Crystal; Theory; Remark; Electron Schottky barrier [eV]
InSe monolayer/NiSi2(110) interface; ML-r2SCAN+rVV10 with HSE06 band edges; this method failed a lab check; 0.52
monolayer ZrSe3 on 1T-TaSe2; ML-r2SCAN+rVV10 with HSE06 band edges; this method failed a lab check; 0.52
monolayer arsenene on Zn(10-10); ML-r2SCAN+rVV10 with HSE06 band edges; this method failed a lab check; 0.74
SnSe monolayer/Au(110) interface; ML-r2SCAN+rVV10 with HSE06 band edges; this method failed a lab check; 0.79
PtTe2 monolayer/TiS2 interface; ML-r2SCAN+rVV10 with HSE06 band edges; this method failed a lab check; 1.03
SnO monolayer/IrO2(110) interface; ML-r2SCAN+rVV10 with HSE06 band edges; this method failed a lab check; 2.24
h-BN monolayer/Fe(100) interface; ML-r2SCAN+rVV10 with HSE06 band edges; this method failed a lab check; 1.81
Bi2Se3 monolayer/Pt3Sn(111) interface; ML-r2SCAN+rVV10 with HSE06 band edges; this method failed a lab check; -0.54
phosphorene monolayer/PdBi2 interface; ML-r2SCAN+rVV10 with HSE06 band edges; this method failed a lab check; 0.33
SnSe2 monolayer/MoSi2(110) interface; ML-r2SCAN+rVV10 with HSE06 band edges; this method failed a lab check; 0.10
MoSSe monolayer (S side down)/Td-WTe2 interface; ML-r2SCAN+rVV10 with HSE06 band edges; this method failed a lab check; 0.33
α-In2Se3 monolayer (octahedral In down)/Bi(0001) interface; ML-r2SCAN+rVV10 with HSE06 band edges; this method failed a lab check; -0.43
α-In2Se3 monolayer (tetrahedral In down)/1T-TaSe2 interface; ML-r2SCAN+rVV10 with HSE06 band edges; this method failed a lab check; 0.92
GeSe monolayer/Ti3C2Cl2 interface; ML-r2SCAN+rVV10 with HSE06 band edges; this method failed a lab check; 1.33
PtS2 monolayer/VN(100) interface; ML-r2SCAN+rVV10 with HSE06 band edges; this method failed a lab check; 0.65
Bi2Se3 monolayer/CoSi2(110) interface; ML-r2SCAN+rVV10 with HSE06 band edges; this method failed a lab check; -0.61
MoSi2N4 monolayer/Al(111) interface; ML-r2SCAN+rVV10 with HSE06 band edges; this method failed a lab check; 0.24
monolayer GaTe on NbSe2; ML-r2SCAN+rVV10 with HSE06 band edges; this method failed a lab check; 1.68
phosphorene monolayer/NiAl(110) interface; ML-r2SCAN+rVV10 with HSE06 band edges; this method failed a lab check; 0.46
WSe2 monolayer/ZrSiS interface; ML-r2SCAN+rVV10 with HSE06 band edges; this method failed a lab check; 1.35
MoSi2N4 monolayer/Mo(100) interface; ML-r2SCAN+rVV10 with HSE06 band edges; this method failed a lab check; -0.05
MoSe2 monolayer/Mg(10-10) interface; ML-r2SCAN+rVV10 with HSE06 band edges; this method failed a lab check; 0.50
phosphorene monolayer/In(101) interface; ML-r2SCAN+rVV10 with HSE06 band edges; this method failed a lab check; 0.33
SnS2 monolayer/Zn(0001) interface; ML-r2SCAN+rVV10 with HSE06 band edges; this method failed a lab check; 0.16
ZrS3 monolayer/V(110) interface; ML-r2SCAN+rVV10 with HSE06 band edges; this method failed a lab check; 0.01
α-In2Se3 monolayer (tetrahedral In down)/Al(110) interface; ML-r2SCAN+rVV10 with HSE06 band edges; this method failed a lab check; 0.15
WSSe monolayer (S side down)/Rh(110) interface; ML-r2SCAN+rVV10 with HSE06 band edges; this method failed a lab check; 0.77
GaS monolayer/Ag(111) interface; ML-r2SCAN+rVV10 with HSE06 band edges; this method failed a lab check; 0.46
Sb2Te3 monolayer/RhTe2 interface; ML-r2SCAN+rVV10 with HSE06 band edges; this method failed a lab check; 0.24
monolayer MoSi2N4 on Al(100); ML-r2SCAN+rVV10 with HSE06 band edges; this method failed a lab check; 0.65
MoSi2N4 monolayer/HfTe2 interface; ML-r2SCAN+rVV10 with HSE06 band edges; this method failed a lab check; 1.24
WSSe monolayer (Se side down)/Rh(111) interface; ML-r2SCAN+rVV10 with HSE06 band edges; this method failed a lab check; 1.14